Machine-learning estimates, not calculations

Calculations on Nb (110) bonded to N-terminated Ti3AlN (001) (antiperovskite structure) with estimated r2SCAN+rVV10 (remark: this method has passed no lab check, and failed one on pairs that react) yield a work of separation W_sep of 3.58 J m⁻². With estimated r2SCAN+rVV10, we obtain for TiAl(101) on LaInO3(100) (orthorhombic perovskite structure) (remark: this method failed a lab check: a work of adhesion's change between two substrates) a work of separation W_sep of 2.73 J m⁻². With estimated r2SCAN+rVV10, we obtain for NbIr (100) on a ZrTe (11-20) substrate a work of separation W_sep of 3.22 J m⁻². With estimated r2SCAN+rVV10, we obtain for P6/mmm TaB2(0001) on I4/mmm La2O2Te(103) (remark: this method failed a lab check: work of separation) a work of separation W_sep of 1.71 J m⁻². Calculations on Cu3Au (111) on a SrMnO3 (111) substrate with estimated r2SCAN+rVV10 (remark: this method failed a lab check: work of separation) yield a work of separation W_sep of 1.81 J m⁻². Calculations on TaC (100) on a BaPd (010) substrate with estimated r2SCAN+rVV10 yield a work of separation W_sep of 1.12 J m⁻². Calculations on YScO3 (100) on a CdF2 (110) substrate with estimated r2SCAN+rVV10 yield a work of separation W_sep of 1.69 J m⁻². Calculations on Ta4AlC3 (0001) on a Sr2Si (010) substrate with estimated r2SCAN+rVV10 (remark: this method failed a lab check: work of separation) yield a work of separation W_sep of 2.3 J m⁻². With estimated r2SCAN+rVV10, we obtain for Pm-3m SrTiO3(100) on Fd-3m MgIn2S4(100) a work of separation W_sep of 0.63 J m⁻². Calculations on IrO2 (110) on a NaMgAs (001) substrate with estimated r2SCAN+rVV10 (remark: this method failed a lab check: work of separation) yield a work of separation W_sep of 1.07 J m⁻². With estimated r2SCAN+rVV10, we obtain for GaAs (110) on a ZnSnAs2 (110) substrate a work of separation W_sep of 1.64 J m⁻². With estimated r2SCAN+rVV10, we obtain for Y2C (10-14) on a BaO2 (001) substrate (remark: this method failed a lab check: work of separation) a work of separation W_sep of 4.69 J m⁻². With estimated r2SCAN+rVV10, we obtain for Mg (0001) bonded to LaInO3 (001) (orthorhombic perovskite structure) (remark: this method failed a lab check: a work of adhesion's change between two substrates) a work of separation W_sep of 2.17 J m⁻². Calculations on TmAu (110) on a BaAgP (10-10) substrate with estimated r2SCAN+rVV10 (remark: this method failed a lab check: work of separation) yield a work of separation W_sep of 1.31 J m⁻². With estimated r2SCAN+rVV10, we obtain for AlSb (110) on a CaAgAs (10-10) substrate a work of separation W_sep of 1.13 J m⁻². Calculations on NbTe2 (20-1) on a ZrIr3 (111) substrate with estimated r2SCAN+rVV10 yield a work of separation W_sep of 1.89 J m⁻².